A fitted model's guesses (not simulated directly).

Task: estimate the ML-r²SCAN+rVV10 with HSE06 band edges result for Ag₂MoO₄(111) covered by Ca₂SnO₄(010).
Answer: valence offset (film less substrate) -0.7 eV

Task: estimate the ML-r²SCAN+rVV10 with HSE06 band edges result for CuInSe₂(110) covered by LaCuOSe(102).
Answer: valence offset (film less substrate) 0.0 eV

Q: What does ML-r²SCAN+rVV10 with HSE06 band edges give for P-3m1 CaCd2As2(0001) on Pnma YCuS2(100)?
A: The valence offset (film less substrate) is 1.6 eV.

Task: estimate the ML-r²SCAN+rVV10 with HSE06 band edges result for F-43m GaN(100) on Pnna GeAsSe(001).
Answer: valence offset (film less substrate) -0.7 eV

Q: What does ML-r²SCAN+rVV10 with HSE06 band edges give for MgSe(100) covered by Li₂S(111)?
A: The valence offset (film less substrate) is -0.8 eV.

Q: What does ML-r²SCAN+rVV10 with HSE06 band edges give for YAsO₄(100) [I4₁/amd] covered by InGaSb₂(100) [zincblende (110)]?
A: The valence offset (film less substrate) is 4.6 eV.

Task: estimate the ML-r²SCAN+rVV10 with HSE06 band edges result for hexagonal ZnS(10-10) [4H polytype] covered by Ba₃P₂O₈(0001).
Answer: valence offset (film less substrate) 0.1 eV

Task: estimate the ML-r²SCAN+rVV10 with HSE06 band edges result for ZnGa₂S₄(100) covered by perovskite CaSnO₃(010).
Answer: valence offset (film less substrate) 0.4 eV

Task: estimate the ML-r²SCAN+rVV10 with HSE06 band edges result for AlInN₂(100) [wurtzite (11-20)] covered by orthorhombic SrZrO₃(010).
Answer: valence offset (film less substrate) -1.7 eV

Q: What does ML-r²SCAN+rVV10 with HSE06 band edges give for RbTbS₂(10-14) covered by PbS(100), fit 2 (remark: 4f levels left out)?
A: The valence offset (film less substrate) is 1.4 eV.

Task: estimate the ML-r²SCAN+rVV10 with HSE06 band edges result for Pm-3m ScF3(110) on Pmc21 AlInN2(100) [wurtzite (11-20)].
Answer: valence offset (film less substrate) -4.2 eV

Q: What does ML-r²SCAN+rVV10 with HSE06 band edges give for LaSF(001) covered by Ba₃As₂O₈(01-12)?
A: The valence offset (film less substrate) is -1.7 eV.

Task: estimate the ML-r²SCAN+rVV10 with HSE06 band edges result for Ba₄As₂O(001) covered by CaPtO₃(110).
Answer: valence offset (film less substrate) -1.2 eV

Task: estimate the ML-r²SCAN+rVV10 with HSE06 band edges result for CuGaS₂(110) covered by BaO(100).
Answer: valence offset (film less substrate) -0.4 eV

Q: What does ML-r²SCAN+rVV10 with HSE06 band edges give for Pbam Pb3O4(100) on I4/mmm Sr3Ti2O7(001)?
A: The valence offset (film less substrate) is -0.2 eV.

Q: What does ML-r²SCAN+rVV10 with HSE06 band edges give for Fmmm Rb2P3(111) on F-43m ZnTe(100)?
A: The valence offset (film less substrate) is 0.4 eV.

Q: What does ML-r²SCAN+rVV10 with HSE06 band edges give for MgO(100) covered by Cu₃TaTe₄(100)?
A: The valence offset (film less substrate) is 1.9 eV.

Task: estimate the ML-r²SCAN+rVV10 with HSE06 band edges result for ScInO₃(100) [Pnma] covered by BaSnO₃(110).
Answer: valence offset (film less substrate) -0.3 eV

Task: estimate the ML-r²SCAN+rVV10 with HSE06 band edges result for MgS(100) covered by MoSe₂(0001).
Answer: valence offset (film less substrate) 0.6 eV

Task: estimate the ML-r²SCAN+rVV10 with HSE06 band edges result for I4/mmm Dy2O2Te(103) on Pnma LaYO3(100) (remark: 4f levels left out).
Answer: valence offset (film less substrate) 2.6 eV

Task: estimate the ML-r²SCAN+rVV10 with HSE06 band edges result for BiO₂(100) covered by CaAgP(10-10).
Answer: valence offset (film less substrate) 2.3 eV

Task: estimate the ML-r²SCAN+rVV10 with HSE06 band edges result for Rb₂Se(110) covered by La₂Zr₂O₇(110), fit 2.
Answer: valence offset (film less substrate) -2.0 eV

Task: estimate the ML-r²SCAN+rVV10 with HSE06 band edges result for Na₂Se(111) covered by ZnF₂(101).
Answer: valence offset (film less substrate) -3.8 eV

Task: estimate the ML-r²SCAN+rVV10 with HSE06 band edges result for P21/c As2S3(010) on I41/amd SrCu2O2(100).
Answer: valence offset (film less substrate) -1.1 eV

Task: estimate the ML-r²SCAN+rVV10 with HSE06 band edges result for R-3m KPrTe2(0001) on C2/c BiVO4(010) (remark: 4f levels left out).
Answer: valence offset (film less substrate) 3.2 eV

Q: What does ML-r²SCAN+rVV10 with HSE06 band edges give for RuSe₂(100) covered by CdBr₂(0001) [4H polytype]?
A: The valence offset (film less substrate) is -2.3 eV.

Q: What does ML-r²SCAN+rVV10 with HSE06 band edges give for Ag₂SiS₃(10-1) covered by InNbO₄(010)?
A: The valence offset (film less substrate) is -2.0 eV.

Task: estimate the ML-r²SCAN+rVV10 with HSE06 band edges result for cubic LaAlO₃(110) covered by MgCl₂(0001).
Answer: valence offset (film less substrate) -1.8 eV

Q: What does ML-r²SCAN+rVV10 with HSE06 band edges give for Bi₂Te₂S(0001) covered by CsICl₂(01-12)?
A: The valence offset (film less substrate) is -1.5 eV.

Task: estimate the ML-r²SCAN+rVV10 with HSE06 band edges result for BaMg₂Sb₂(0001) covered by BaSiN₂(010).
Answer: valence offset (film less substrate) -0.7 eV

Task: estimate the ML-r²SCAN+rVV10 with HSE06 band edges result for Pb₂ZrTiO₆(110) [perovskite (100)] covered by Cu₂ZnSiTe₄(001), fit 2.
Answer: valence offset (film less substrate) 1.5 eV

Q: What does ML-r²SCAN+rVV10 with HSE06 band edges give for SiO₂(110) [I-42d] covered by Mg₂NF(101)?
A: The valence offset (film less substrate) is 3.5 eV.